Output of a DFT surrogate for materials that may not exist.

1. rhombohedral B1 Fe1 Y2 in R3m, (21-31) face: ML-r2SCAN work function 3.10 eV
2. orthorhombic Ca4 Ir2 Th1 in Pnma, (101) face: an ML model of the study of adsorption in HSE06 (starting from r2SCAN's structures) adsorption energy of CH3 by HSE06 0.19 eV
3. glassy TiO2/Al2O3-doped SiO2 (5.2 mol% TiO2 and 3.6 mol% Al2O3): ML-r2SCAN (remark: a learned potential made the glass) formation energy -2.94 eV/atom
4. β-Ga2O3(100) with a Sc3CoC4 overlayer: ML-r2SCAN with HSE06 band edges (remark: this method failed a lab check) electron barrier 0.01 eV
5. cubic Ni9 Sn2 Tb1 Zn2 in Pm-3m: ML-r2SCAN bulk modulus 160 GPa
6. amorphous Y37Hf34W23Si6 oxide: ML-r2SCAN (remark: a learned potential made the glass) static dielectric constant 16.0
7. 1L WSSe (Se side down)/Rh(110): ML-r2SCAN+rVV10 unrelaxed work of separation 1.41 J/m²
8. trigonal Bi1 Br12 Lu2 Sc2 in P-3m1: ML-r2SCAN plasma frequency 1.00 eV
9. hexagonal Hf2 K1 Na3 O6 in P63/mcm, sodium-on-potassium antisite (Na(K)), at the defect's most favorable μ limit: ML-r2SCAN with HSE06 band edges (remark: further charges may be stable) formation energy with Fermi level in mid gap -0.01 eV
10. rhombohedral O1 P1 Y1 Zn1 in R-3m, lithium at the zinc position (Li(Zn)): ML-r2SCAN with HSE06 band edges (remark: further charges may be stable) transition level above valence band (0/-1) 0.02 eV
11. glassy Ni31N24Si23B22 (2.934 g/cc): ML-r2SCAN+rVV10 (remark: a learned potential made the glass) formation energy -0.29 eV/atom
12. cubic Cd7 Mg1 Te8 in F-43m, lithium at the magnesium position (Li(Mg)), at the defect's most favorable μ limit: ML-r2SCAN+rVV10 with HSE06 band edges (remark: further charges may be stable) formation energy with Fermi level in mid gap 0.15 eV
13. monoclinic As1 Cs2 Cu1 O4 in P21/m: ML-r2SCAN hole mass 3.8 m_e
14. monoclinic Hg1 K2 Se4 Sn1 in Cc, (101) face: ML-r2SCAN+rVV10 surface energy 0.34 J/m²
15. rhombohedral In1 Mo3 Re3 Se2 Te6 in R3: ML-r2SCAN+rVV10 mean electron effective mass 1.20 electron masses
16. Fm-3m HfN(100) on R-3m Ba3P2O8(0001), fit 2: ML-r2SCAN+rVV10 (remark: this method failed a lab check) work of separation 0.48 J/m²
17. InGaAs (In fraction 0.5)–In0.1875Al0.3125Ga0.5As0.875Sb0.125 heterointerface (substrate: InP(001)): ML-HSE06 + SOC (remark: this method failed a lab check) electron barrier from the first layer into the second 0.43 eV
18. monoclinic Ba1 Be6 Cd2 Mg3 S12 in Cm: ML-HSE06 formation energy -1.26 eV per atom
19. tetragonal Zr3GeO8(001) on a monoclinic BiO2(100) substrate: ML-r2SCAN+rVV10 (remark: this method failed a lab check) work of separation 0.63 J/m²
20. glassy MgO-SiO2-La2O3 (29 mol% SiO2 and 3.6 mol% La2O3, balance MgO): ML-r2SCAN (remark: a learned potential made the glass) formation energy -2.98 eV/atom
21. orthorhombic Ga1 Ir2 La2 in Cmce: ML-r2SCAN plasma frequency 2.86 eV
22. SrSnO3/KTaO3 on PrScO3(001): an ML model of a dielectric-dependent hybrid + SOC (remark: this method failed a lab check) hole barrier from the first layer into the second -0.49 eV
23. monoclinic O7 Si2 Y2 in P21/c, zinc interstitial defect (Zn(i)), at the defect's most favorable μ limit: ML-r2SCAN with HSE06 band edges (remark: further charges may be stable) formation energy with Fermi level in mid gap 2.17 eV
24. trigonal Ni1 O6 Si2 Sr1 in P-31c: ML-r2SCAN+U, with HSE06's ε∞ static dielectric constant 8.1
25. cubic YN(100) on a rhombohedral Ba3W2O9(01-12) substrate: ML-r2SCAN+rVV10 (remark: this method failed a lab check) work of separation 0.67 J/m²
26. Mo3Re on amorphous ZrO2: ML-r2SCAN (remark: a learned potential made the glass) unrelaxed work of separation 2.99 J/m²
27. trigonal Ca4 Hf1 Se7 in P-3m1: ML-r2SCAN+rVV10 shear modulus 17.3 GPa
28. WSeS in P63/mcm: ML-r2SCAN+rVV10 mean linear thermal expansion at 300 K 7.1 ppm/K
29. orthorhombic La2 Mn1 Si4 V1 in Amm2: ML-r2SCAN bulk modulus 89 GPa
30. cubic ScS(100) on a cubic Mg2Sn(110) substrate, coincidence cell 2: ML-r2SCAN+rVV10 (remark: this method failed a lab check) work of separation 0.71 J/m²
31. glassy S50Te28Ge16Sb6: ML-r2SCAN+rVV10 (remark: a learned potential made the glass) density 3.88 g/cm³
32. AlSb(110) with a LaPd5 overlayer: ML-r2SCAN with HSE06 band edges (remark: this method failed a lab check) electron barrier 0.95 eV